Note: every value here is a machine-learned estimate of the named method's result; none was calculated or measured. Some random noise has been added.

In the case of Be(0001)/aluminium diboride-structured YB2(10-11) with 0.33 ML of chlorine between film and substrate (remark: not checked against measurements), the relaxed adhesion energy (work per area to split the interface, minimized over which surface keeps the impurity) from ML-estimated DFT (r2SCAN) is 0.1 J m-2.
The short answer is that the ML-estimated DFT (r2SCAN) work of separation for Au(001)/rhombohedral MoB2-structured MoB2(10-14) with 7.1e14 fluorine atoms per square centimetre between film and substrate (remark: not checked against measurements) is 0.2 J m-2.
Note that the ML-estimated r2SCAN+rVV10 relaxed adhesion energy (work per area to split the interface, minimized over which surface keeps the impurity) for ZrO2(100) (polar orthorhombic hafnia type) coated with Al(001), with 1/3 ML of nitrogen at the boundary (remark: this method failed a lab check: a work of adhesion's change between two substrates) is 1.8 J m-2.
ML-estimated r2SCAN+rVV10 | Ru(0001) on Si3N4(10-10) (β-silicon nitride type) with carbon impurities at 4.5e14 cm⁻² trapped beneath the film (remark: this method failed its lab check) | relaxed work of separation (impurity left on the energetically preferred surface) | 2.76 J m-2
For an overlayer of Pt(111) on rutile-structured SnO2(101) with 0.41 ML of nitrogen at the buried interface (remark: not checked against measurements), the ML-estimated DFT (r2SCAN) relaxed work of adhesion is 0.3 J m-2.
The relaxed work of separation obtained with ML-estimated r2SCAN+rVV10 for the Al(111)/HfO2(101) (tetragonal zirconia type) boundary decorated with chromium at 8.9 atoms per nm² (remark: this method failed a lab check: a work of adhesion's change between two substrates) is 2.3 J m-2.
For wurtzite-structured BeO(11-20) covered first with chlorine impurities at 2.0e14 cm⁻² and then with Au(111) (remark: this method failed a lab check: a work of adhesion's change between two substrates), the relaxed separation energy per unit area expected from ML-estimated r2SCAN+rVV10 is 0.35 J m-2.
ML-estimated DFT (r2SCAN) work of separation after relaxation for Sn(100) bonded to C-terminated tungsten carbide-structured WC(0001) with phosphorus at a coverage of 1/2 ML in between (remark: not checked against measurements): about 0.6 J m-2.
When Ba(110)/rock salt-structured TiN(110) with carbon at 4.0 atoms per nm² between film and substrate (remark: not checked against measurements) is treated with ML-estimated DFT (r2SCAN), the relaxed adhesion energy (work per area to split the interface, minimized over which surface keeps the impurity) is about 2.2 J m-2.
[ML-estimated DFT (r2SCAN)] The work of separation for an overlayer of Au(001) on rutile-structured IrO2(100) with 5.9 atoms/nm² of carbon at the buried interface (remark: not checked against measurements) is about 1.0 J m-2.
The ML-estimated r2SCAN+rVV10 number for the work of separation (relaxed, with the impurity staying on whichever surface gives the lower energy) of the Sn(100)/lithium niobate-structured LiTaO3(10-10) junction incorporating chlorine at a dose of 7.8e14 cm^-2 (remark: this method failed a lab check: a work of adhesion's change between two substrates) is about 0.3 J m-2.
The ML-estimated DFT (r2SCAN) work of adhesion (energy per area to part the interface into relaxed surfaces, leaving the impurity where the energy is lower) for an interface holding 8.1 nitrogen atoms per square nanometre between W(110) and ZrO2(110) (polar orthorhombic hafnia type) (remark: not checked against measurements) is about 0.9 J m-2.
The ML-estimated DFT (r2SCAN) functional places the film-substrate work of separation (including relaxation, with the impurity remaining on the surface where it is more stable) for the Ag(111)/Ca-terminated orthorhombic perovskite-structured CaSnO3(010) interface after the addition of carbon at a dose of 2.1e14 cm^-2 (remark: not checked against measurements) at about 0.9 J m-2.
Evaluating the relaxed separation energy per unit area for Ag(001) on rock salt-structured TiN(110) with 4.0e14 magnesium atoms per square centimetre between them (remark: not checked against measurements) with ML-estimated DFT (r2SCAN) gives 1.8 J m-2.
Note that the ML-estimated r2SCAN+rVV10 interfacial work of separation (both surfaces relaxed, impurity retained by the one that binds it more strongly) for the CuZn(110)/TaN(001) (rock salt type) junction incorporating a sheet density of 1.0e15 aluminum atoms per cm² (remark: this method has passed no lab check, and failed one on pairs that react) is 2.6 J m-2.
We report the ML-estimated DFT (r2SCAN) relaxed adhesion energy (work per area to split the interface, minimized over which surface keeps the impurity) for Cr(110) deposited over hydrogen at an areal density of 2.8 nm^-2 on scheelite-structured PbWO4(101) (remark: not checked against measurements) as 0.8 J m-2.
